* MgNaRbO2(11-1) slab (space group #15): ML-r²SCAN ionization potential 2.85 eV
* In0.3125Ga0.6875As0.25Sb0.75/In0.5Al0.3125Ga0.1875As interface, (001) orientation, at the in-plane lattice constant of InP: ML-HSE06 with spin–orbit coupling (remark: this method failed a lab check) electron barrier from the first layer into the second -0.21 eV
* Ti3AlC2 contact on Si (110): ML-r²SCAN interface energy -0.94 J/m²
* DyH2 (111) [Fm-3m] on top of PtAs2 (100) [Pa-3]: ML-r2SCAN+rVV10 with HSE06 band edges (remark: this method failed a lab check; 4f levels left out) electron barrier 0.31 eV
* interface between Pt (111) and B-ended W2B (001): ML-r2SCAN+rVV10 (remark: this method failed a lab check) work of separation 4.48 J/m²
* In2SiS (space group I-42d), (110) surface: an ML model of the study of adsorption in HSE06 (starting from r2SCAN+rVV10's structures) adsorption energy of CO by HSE06 -0.42 eV
* AlHS (space group #131): ML-r²SCAN electronic permittivity by r2SCAN 5.48
* Gd3AlO7 (space group Pnma): ML-r2SCAN+U hole mass 2.98 m_e
* aluminum silicon yttrium oxide glass (Si/(Al+Si+Y) = 0.28, Y/(Al+Si+Y) = 0.13): an ML model of a learned potential density 3.04 g/cm³
* Ag3Zr(01-15) slab (space group #166): ML-r²SCAN surface energy 1.21 J/m²
* Li2H4SO6 (space group #87): ML-r2SCAN+rVV10 mean electron effective mass 0.59 electron masses
* Cd2GeAs4 (100) [Pnma]/BaZnOS (010) [Cmcm] interface: ML-r2SCAN+rVV10 with HSE06 band edges valence offset (film less substrate) 1.77 eV